cubic BAs(110)/rhombohedral RbTbSe2(10-14) | ML-r2SCAN+rVV10 with HSE06 band edges (remark: 4f levels left out) | Ev(BAs) - Ev(RbTbSe2) 0.57 eV
P63/mmc MoTe2(0001) on P4/nmm NdOBr(001) | ML-r2SCAN+rVV10 with HSE06 band edges (remark: 4f levels left out) | Ev(MoTe2) - Ev(NdOBr) 2.69 eV
orthorhombic InGaN2(010) [wurtzite (10-10)]/monoclinic HgCdO2(100) | ML-r2SCAN+rVV10 with HSE06 band edges | Ev(InGaN2) - Ev(HgCdO2) 0.56 eV
rhombohedral YOF(01-12)/monoclinic Ta2O5(110) | ML-r2SCAN+rVV10 with HSE06 band edges | Ev(YOF) - Ev(Ta2O5) -0.53 eV
monoclinic Ga2O3(100)/corundum-type Mg4Nb2O9(0001) | ML-r2SCAN+rVV10 with HSE06 band edges | Ev(Ga2O3) - Ev(Mg4Nb2O9) -0.76 eV
Pnma MoO3(100) on P-43m Cu3TaS4(110) | ML-r2SCAN+rVV10 with HSE06 band edges | Ev(MoO3) - Ev(Cu3TaS4) -2.37 eV
tetragonal ThOTe(001)/hexagonal CaAgAs(10-10) | ML-r2SCAN+rVV10 with HSE06 band edges | Ev(ThOTe) - Ev(CaAgAs) -1.13 eV
rhombohedral RbHoSe2(0001)/cubic HfO2(111) | ML-r2SCAN+rVV10 with HSE06 band edges (remark: 4f levels left out) | Ev(RbHoSe2) - Ev(HfO2) 5.08 eV
I41/a NbO2(100) on I-4 Cu2ZnSnS4(100) | ML-r2SCAN+rVV10 with HSE06 band edges | Ev(NbO2) - Ev(Cu2ZnSnS4) -0.06 eV
I4/mmm Ba2ZrS4(001) on F-43m NdPdBi(110) | ML-r2SCAN+rVV10 with HSE06 band edges (remark: 4f levels left out) | Ev(Ba2ZrS4) - Ev(NdPdBi) -2.21 eV
cubic ZrOS(100)/cubic Si(100), coincidence cell 3 | ML-r2SCAN+rVV10 with HSE06 band edges | Ev(ZrOS) - Ev(Si) -2.19 eV
monoclinic Bi2Se3O10(100)/β-Zr2N2S(0001) | ML-r2SCAN+rVV10 with HSE06 band edges | Ev(Bi2Se3O10) - Ev(Zr2N2S) -2.45 eV
P-6c2 BaTiSi3O9(11-20) on P-4m2 InGaP2(112) [zincblende (110)] | ML-r2SCAN+rVV10 with HSE06 band edges | Ev(BaTiSi3O9) - Ev(InGaP2) -3.34 eV
rhombohedral Ca2AsI(0001)/t-ZrO2(101) | ML-r2SCAN+rVV10 with HSE06 band edges | Ev(Ca2AsI) - Ev(ZrO2) 2.80 eV
rhombohedral KErS2(10-14)/rhombohedral Y6WO12(11-20) | ML-r2SCAN+rVV10 with HSE06 band edges (remark: 4f levels left out) | Ev(KErS2) - Ev(Y6WO12) 1.27 eV
tetragonal BiOCl(001)/orthorhombic perovskite KNbO3(010) | ML-r2SCAN+rVV10 with HSE06 band edges | Ev(BiOCl) - Ev(KNbO3) -0.61 eV
orthorhombic TaVO5(010)/tetragonal Ba4Sb2O(001) | ML-r2SCAN+rVV10 with HSE06 band edges | Ev(TaVO5) - Ev(Ba4Sb2O) -3.72 eV
mullite-type Bi2Al4O9(100)/orthorhombic Ag2SiO3(011) | ML-r2SCAN+rVV10 with HSE06 band edges | Ev(Bi2Al4O9) - Ev(Ag2SiO3) -0.69 eV
tetragonal InGaSb2(100) [zincblende (110)]/cubic Cs2TeCl6(100) | ML-r2SCAN+rVV10 with HSE06 band edges | Ev(InGaSb2) - Ev(Cs2TeCl6) 2.27 eV
cubic CdTe(110)/trigonal Si3N4(10-10) | ML-r2SCAN+rVV10 with HSE06 band edges | Ev(CdTe) - Ev(Si3N4) 1.25 eV
trigonal Nd2O2Se(0001)/cubic Ag2O(110) | ML-r2SCAN+rVV10 with HSE06 band edges (remark: 4f levels left out) | Ev(Nd2O2Se) - Ev(Ag2O) 0.52 eV
orthorhombic YFeO3(100)/monoclinic HfSe3(001) | ML-r2SCAN+rVV10 with HSE06 band edges | Ev(YFeO3) - Ev(HfSe3) -1.06 eV
cubic ZnGa2O4(100)/cubic Si(100), coincidence cell 3 | ML-r2SCAN+rVV10 with HSE06 band edges | Ev(ZnGa2O4) - Ev(Si) -3.43 eV
α-SeO2(100)/tetragonal CuGaSe2(101) | ML-r2SCAN+rVV10 with HSE06 band edges | Ev(SeO2) - Ev(CuGaSe2) -3.50 eV
I-42d SiO2(110) on Fm-3m BaTe(100) | ML-r2SCAN+rVV10 with HSE06 band edges | Ev(SiO2) - Ev(BaTe) -4.00 eV
chalcopyrite-type ZnSnSb2(101)/hexagonal Li3P(10-10), coincidence cell 2 | ML-r2SCAN+rVV10 with HSE06 band edges | Ev(ZnSnSb2) - Ev(Li3P) 0.70 eV
tetragonal CdZnTe2(100) [zincblende (110)]/cubic Si(100), coincidence cell 2 | ML-r2SCAN+rVV10 with HSE06 band edges | Ev(CdZnTe2) - Ev(Si) -0.40 eV
rhombohedral LiCoO2(0001)/rhombohedral CaSnF6(01-12) | ML-r2SCAN+rVV10 with HSE06 band edges | Ev(LiCoO2) - Ev(CaSnF6) 5.67 eV
P4/nmm PbBrF(001) on Immm LiHf(112), fit 2 | ML-r2SCAN+rVV10 with HSE06 band edges | Ev(PbBrF) - Ev(LiHf) -2.57 eV
Cm InGa3N4(010) [wurtzite (11-20)] on F-43m GaAs(110) | ML-r2SCAN+rVV10 with HSE06 band edges | Ev(InGa3N4) - Ev(GaAs) -1.25 eV
TiO2(100) (P4_2/mnm)/cubic Na2Se(111) | ML-r2SCAN+rVV10 with HSE06 band edges | Ev(TiO2) - Ev(Na2Se) -2.61 eV
Cmc21 Ca3Ti2O7(100) on P21/m HfSe3(001) | ML-r2SCAN+rVV10 with HSE06 band edges | Ev(Ca3Ti2O7) - Ev(HfSe3) -0.17 eV